- C17H15NO4Zn [P-1]: ML-r2SCAN+rVV10 shifted to the HSE06 gap Abbe's number 21.3
- C11H19N4O4Se [P-1]: ML-r2SCAN+rVV10 shifted to the HSE06 gap birefringence in the long-wavelength limit 0.264
- GePd8 [I4/mmm]: ML-r2SCAN Poisson's ratio σ 0.421
- Ho3Pt4 [R-3]: ML-r2SCAN DOS at the Fermi level 0.341 per eV per atom
- B2CoTi [Pnma]: ML-r2SCAN highest lattice vibrational frequency 824 cm-1
- IrO6RuSb [P4_2nm]: ML-r2SCAN elastic modulus (E) 278 GPa
- AlCa2MoO6 (101) surface [I4/mmm], from the bulk band edges: ML-r2SCAN+U conduction band minimum below the vacuum level 3.83 eV
- LiHgGaF6 [P312]: ML-r2SCAN shifted to the HSE06 gap 589 nm birefringence 0.0073
- Al(111) on MoSi2(001) (molybdenum disilicide structure): ML-r2SCAN+rVV10 (remark: this method failed a lab check) Wad (capped at 2γ_metal) 2.05 J m-2
- Ba5BiO15V4 [Cmmm]: ML-r2SCAN+U saturation magnetisation μ_0M_s 0.060 T
- Ga2MgMn [P2_1/c]: ML-r2SCAN net magnetization 0.000 μ_B/atom
- NaSrZrSbO6 [F-43m]: ML-r2SCAN n-type DOS effective mass 0.64 m0